# ML estimates for real and hypothetical materials (not simulated directly)

When Ga2Fe2O(C2O4)2Cl2·4H2O (space group Fdd2) is calculated with ML-r2SCAN+U+rVV10, the hole mass is 25 m_e.
We ran ML-r2SCAN+rVV10 on amorphous boron-carbon-nitrogen (45 at.% B, 32 at.% C and 23 at.% N, mass density 3.011 g cm⁻³) (remark: a learned potential made the glass) and found that its Young's modulus is 535 GPa.
When Fe2W2MoO12 (space group P21/c) is calculated with ML-r2SCAN+U (remark: without LO-TO splitting), the highest zone-center phonon frequency is 1036 cm⁻¹.
We ran ML-r2SCAN with HSE06 band edges on a native O interstitial in Ba8Zr3Sb4O24 (space group Pm-3m) (remark: further charges may be stable) and found that its transition level above valence band (0/-1) is 2.6 eV.
We ran ML-r²SCAN on Tc3Ta on HfSiO4 (remark: a learned potential made the glass; this method failed a lab check) and found that its effective work function is 4.3 eV.
When Cu5O3 (space group Immm) is calculated with ML-r²SCAN, the formation energy is -0.5 eV per atom.
When Fm-3m TiC(100)/Fm-3m PbS(100) is calculated with ML-r2SCAN+rVV10 with HSE06 band edges (remark: this method failed a lab check), the electron barrier is 0.1 eV.
We ran ML-r²SCAN on the (001) surface of InSiB2 (space group C2/c) and found that its work function is 4.2 eV.
When Y2Ag2TeS3 (space group Cm) is calculated with ML-r2SCAN+rVV10, the formation energy is -1.5 eV per atom.
We ran ML-r2SCAN+rVV10 on MgSnAsP (space group Cc) and found that its mean lattice thermal conductivity with one isotope of each element at 300 K by the Boltzmann equation in r2SCAN is 14 W/(m K).
We ran ML-r²SCAN on crystalline TaN on SiO2 (remark: a learned potential made the glass) and found that its unrelaxed work of separation is 0.6 J/m².
We ran ML-r²SCAN on MnMo6Ir4Rh3 (space group I4/mmm) and found that its plasma frequency is 4.7 eV.
We ran an ML model of the study of adsorption in HSE06+D4 (starting from r2SCAN's structures) on the (10-12) surface of BV3O9 (space group P63/m) and found that its adsorption energy of H2O by HSE06+D4 is -0.9 eV.
We ran ML-r²SCAN on VCu2Zn3 (space group P4/mmm) and found that its predicted band gap is 0.0 eV.
When In0.1875Al0.5625Ga0.25P/AlP on GaP(001) is calculated with ML-HSE06 with spin–orbit coupling (remark: this method failed a lab check), the hole barrier from the first layer into the second is 0.4 eV.
We ran ML-r2SCAN+rVV10 on a Re(0001)/BaO(001) (rock salt structure) stack (remark: this method failed a lab check) and found that its work of separation is 1.0 J/m².